Estimated by a model fitted to DFT

Formula  Method  Remark  Ideal work of separation [J/m²]
cobalt aluminide (110) on top of Zr-terminated orthorhombic perovskite-type strontium zirconate (101)  estimated r²SCAN+rVV10  this method failed a lab check: a work of adhesion's change between two substrates  1.68
Zr5Si3(0001) on SrIn2P2(0001)  estimated r²SCAN+rVV10  this method failed a lab check: work of separation  2.47
P4/mmm FeNi(100) on P6/mmm VB2(10-11)  estimated r²SCAN+rVV10  -  3.95
titanium silicon carbide (0001) on YbPd(111)  estimated r²SCAN+rVV10  -  3.96
platinum(II) sulfide (101) on magnesium fluoride (100)  estimated r²SCAN+rVV10  -  0.48
ErMg(110) on calcium hydride chloride (001)  estimated r²SCAN+rVV10  this method failed a lab check: work of separation  0.42
niobium pentoxide (001) on ThNiSn(110)  estimated r²SCAN+rVV10  -  1.95
I4/mcm Ta5Ge3(110) on Pm-3m TaIr3(100)  estimated r²SCAN+rVV10  -  5.67
lead sulfide (110) on RbTbSe2(10-14)  estimated r²SCAN+rVV10  -  0.55
Pm-3m LaPd3(111) on Pnnm Pd2B(101)  estimated r²SCAN+rVV10  -  2.96
divanadium carbide (010) on Cu6Sn5(110)  estimated r²SCAN+rVV10  -  3.2
palladium(110) on Hf3Al3C5(0001)  estimated r²SCAN+rVV10  -  4.57
ZrMo2(110) on lanthanum tantalate (001)  estimated r²SCAN+rVV10  this method failed a lab check: work of separation  2.2
R-3m Bi2Te3(0001) on R-3 CaSnF6(11-20)  estimated r²SCAN+rVV10  -  0.19
P63/mmc Ru(0001) on P4/nmm LaOF(100)  estimated r²SCAN+rVV10  this method failed a lab check: work of separation  0.88
NbPd3(112) on copper(100)  estimated r²SCAN+rVV10  -  3.49
erbium(0001) on neodymium monotelluride (100)  estimated r²SCAN+rVV10  -  1.61
Fm-3m Au(100) on C2/m Zn2V2O7(021)  estimated r²SCAN+rVV10  this method failed a lab check: work of separation  0.49
antimony(0001) on silicon(110)  estimated r²SCAN+rVV10  this method failed a lab check: work of separation  0.91
hexagonal molybdenum disulfide (0001) on lithium niobite (0001)  estimated r²SCAN+rVV10  -  0.68
magnesium diboride (0001) on lanthanum monosulfide (100)  estimated r²SCAN+rVV10  -  2.7
Fm-3m LaMg3(111) on Cmcm ZrGe2(010)  estimated r²SCAN+rVV10  -  2.6
potassium(110) on top of Zr-terminated orthorhombic perovskite-type strontium zirconate (010)  estimated r²SCAN+rVV10  this method failed a lab check: a work of adhesion's change between two substrates  0.64
titanium(0001) on top of zircon-type zirconium silicate (101)  estimated r²SCAN+rVV10  this method failed a lab check: a work of adhesion's change between two substrates  2.48
Mo3Ge(110) on Pd3Sn(111)  estimated r²SCAN+rVV10  -  3.73
trigonal germanium dioxide (10-10) on AlGaN2(100) [wurtzite (11-20)]  estimated r²SCAN+rVV10  -  3.43
ScPt(110) on strontium tungstate (001)  estimated r²SCAN+rVV10  this method failed a lab check: work of separation  1.22
P42/mnm IrO2(101) on P-3m1 Sc2C(0001)  estimated r²SCAN+rVV10  -  5.29
Nb5Te4(100) on magnesium scandium sulfide (110)  estimated r²SCAN+rVV10  this method failed a lab check: work of separation  0.56
bismuth(0001) on top of C-terminated antiperovskite-type Ti3AlC(001)  estimated r²SCAN+rVV10  this method has passed no lab check, and failed one on pairs that react  1.59
iron(111) on KNdTe2(0001)  estimated r²SCAN+rVV10  this method failed a lab check: work of separation  0.25
Ta3B2(100) on YCu5(10-10)  estimated r²SCAN+rVV10  -  3.4